# Approximate values from a learned model for real and hypothetical materials

When LiUO2(PO4) (lithium uranyl phosphate) [P-1] (at a temperature of 300 K) is calculated with ML-DFT (r2SCAN), the isotopically pure lattice thermal conductivity is 2.20 W/mK. We ran ML-r2SCAN+rVV10 on BiIn2Se4 [P4/nnc] and found that its isotopically pure average lattice thermal conductivity at 300 K (r2SCAN, BTE) is 1.81 W/mK. When Na2SrMgZn4S8 [P1] (temperature: 300) is calculated with ML-DFT (r2SCAN), the isotopically pure average lattice thermal conductivity at 300 K (r2SCAN, BTE) is 1.36 W/mK. When MgAs2O6 [P-42c] is calculated with ML-DFT (r2SCAN), the isotopically pure average lattice thermal conductivity at 300 K (r2SCAN, BTE) is 19.4 W/mK. We ran ML-r2SCAN+rVV10 on FeGeS2 [P21/m] and found that its isotopically pure average lattice thermal conductivity at 300 K (r2SCAN, BTE) is 3.6 W/mK. When Ca2NdZn2Sb2P5O2 [P1] is calculated with ML-DFT (r2SCAN), the isotopically pure average lattice thermal conductivity at 300 K (r2SCAN, BTE) is 2.72 W/mK. When HfOBr2 [Immm] (at a temperature of 300 K) is calculated with ML-DFT (r2SCAN), the isotopically pure lattice thermal conductivity is 8.6 W/mK. When Li5MgZnAs3 [P3m1] (at a temperature of 300 K) is calculated with ML-DFT (r2SCAN), the isotopically pure lattice thermal conductivity is 2.22 W/mK. When PdScTeO6 [P4_2nm] (at a temperature of 300 K) is calculated with ML-DFT (r2SCAN), the isotopically pure lattice thermal conductivity is 12.5 W/mK. When Na2UMoSb2O12 [Pmc2_1] (temperature: 300) is calculated with ML-DFT (r2SCAN), the isotopically pure average lattice thermal conductivity at 300 K (r2SCAN, BTE) is 1.86 W/mK. When YSeF [P4/nmm] (at 300 K) is calculated with ML-DFT (r2SCAN), the isotopically pure lattice thermal conductivity is 4.7 W/mK. When In3GaO6 [Cmc2_1] (at a temperature of 300 K) is calculated with ML-DFT (r2SCAN), the isotopically pure lattice thermal conductivity is 4.6 W/mK. We ran ML-r2SCAN+rVV10 on Cs2TeSeBiP [Ima2] (temperature: 300) and found that its isotopically pure average lattice thermal conductivity at 300 K (r2SCAN, BTE) is 0.311 W/mK. When AgSmTe2 [R-3m] (at a temperature of 300 K) is calculated with ML-r2SCAN+rVV10, the isotopically pure lattice thermal conductivity is 0.81 W/mK. When Cs2Sn2S3 [C2/c] is calculated with ML-r2SCAN+rVV10, the isotopically pure average lattice thermal conductivity at 300 K (r2SCAN, BTE) is 0.49 W/mK. When BaAl4GeTe8 [Fmmm] (at 300 K) is calculated with ML-DFT (r2SCAN), the isotopically pure lattice thermal conductivity is 0.56 W/mK. We ran ML-DFT (r2SCAN) on Zn4Se3S [R3m] and found that its isotopically pure average lattice thermal conductivity at 300 K (r2SCAN, BTE) is 16.3 W/mK. When C16H28N2O4 [P-1] (temperature: 300) is calculated with ML-DFT (r2SCAN), the isotopically pure average lattice thermal conductivity at 300 K (r2SCAN, BTE) is 1.65 W/mK. When AuTeSeCl [P2_1/c] (at a temperature of 300 K) is calculated with ML-r2SCAN+rVV10, the isotopically pure lattice thermal conductivity is 1.67 W/mK. We ran ML-r2SCAN+rVV10 on Li2Ca3As4 [Pnma] (temperature: 300) and found that its isotopically pure average lattice thermal conductivity at 300 K (r2SCAN, BTE) is 2.57 W/mK. We ran ML-r2SCAN+rVV10 on In4Bi8Se16BrCl3 [P-1] (at a temperature of 300 K) and found that its isotopically pure lattice thermal conductivity is 0.61 W/mK. We ran ML-DFT (r2SCAN) on CuHgAlTe3 [P2_1] and found that its isotopically pure average lattice thermal conductivity at 300 K (r2SCAN, BTE) is 1.28 W/mK. We ran ML-DFT (r2SCAN) on Ca3Ga2As4 [Pnnm] (at a temperature of 300 K) and found that its isotopically pure lattice thermal conductivity is 2.64 W/mK. When Bi3P2NO12 [P6322] (at 300 K) is calculated with ML-DFT (r2SCAN), the isotopically pure lattice thermal conductivity is 1.23 W/mK. We ran ML-r2SCAN+rVV10 on Li2ZnGeTe2Se2 [C2] and found that its isotopically pure average lattice thermal conductivity at 300 K (r2SCAN, BTE) is 4.8 W/mK. We ran ML-DFT (r2SCAN) on ZnTiAs2O6 [Pm] (temperature: 300) and found that its isotopically pure average lattice thermal conductivity at 300 K (r2SCAN, BTE) is 2.88 W/mK. When BaGeS2 [Cmcm] is calculated with ML-DFT (r2SCAN), the isotopically pure average lattice thermal conductivity at 300 K (r2SCAN, BTE) is 1.73 W/mK. We ran ML-DFT (r2SCAN) on C6H12N4OS [P-1] (at 300 K) and found that its isotopically pure lattice thermal conductivity is 1.66 W/mK. We ran ML-r2SCAN+rVV10 on Ca2GdY2MnI12 [C2/c] (at a temperature of 300 K) and found that its isotopically pure lattice thermal conductivity is 0.49 W/mK. We ran ML-r2SCAN+rVV10 on Cd4TeS3 [P-43m] (temperature: 300) and found that its isotopically pure average lattice thermal conductivity at 300 K (r2SCAN, BTE) is 4.6 W/mK. We ran ML-DFT (r2SCAN) on MgHgO2 [Pna2_1] (at a temperature of 300 K) and found that its isotopically pure lattice thermal conductivity is 2.30 W/mK. When Fr2Ta4Ga2As2O11 [P2_1/c] (at a temperature of 300 K) is calculated with ML-r2SCAN+rVV10, the isotopically pure lattice thermal conductivity is 1.94 W/mK.